Estimates, from a fitted model

Columns: ML-estimated band gap [electron volts]; ML-estimated average atomic volume [Å³]
CsGeCl0.32Br2.68 = 2.5, 35.8
CoAgS2 = 1.0, 17.19
Mn0.78Zn0.22SiN2 = 3.8, 10.97
GaSb0.83P0.17 = 0.8, 26.8
Li0.9Cu0.1In5Se8 = 1.5, 27.3
Cs2Nb4SiO13 = 3.5, 15.06
Y2SiB6S14 (P3, No. 143) = 2.9, 18.72
GaSe0.5Te0.5 = 1.7, 26.9
Pb2NaLuCl6 = 3.6, 27.6
KGaTe2 = 1.6, 32.2
Na2Sr5Si4Se14 = 2.9, 26.8
FeTePb2SiS4 = 1.1, 24.3
KAlV2O7 = 2.8, 14.01
Ag2Hg3O4 = 1.8, 16.48
K3Nd4In3Sn6O24 = 3.7, 13.65
Ag1.9Li0.1SrGeS4 = 1.9, 22.3
Cs1.85Rb0.15MgGe3Se8 = 2.2, 31.1
SmSeCl (P4/nmm) = 2.1, 24.1
Zn0.99In0.01Sb0.06S0.94 = 3.0, 20.3
CuAl0.84Ga0.16Te2 = 1.8, 27.0
BaCaSF = 2.9, 23.6
La0.05Ce0.95H0.92I2 = 2.5, 30.6
Ba0.99Be0.01CuSbSe3 = 1.5, 27.3
Ca2P3Br = 1.7, 23.5
Sb0.06Bi0.94TeBr = 0.62, 34.1
Y3GdO6 = 5.5, 15.07
KCaFe9O15 = 1.9, 10.92
K2ZrCuS4 = 2.1, 24.3
AgAl0.92Ga0.08Te2 = 2.1, 29.6
Li2MoSO6 = 4.1, 12.85
K3GdSi1.21Ge0.79O7 (P63/mcm) = 5.3, 15.94
Tl7S4 = 1.0, 28.4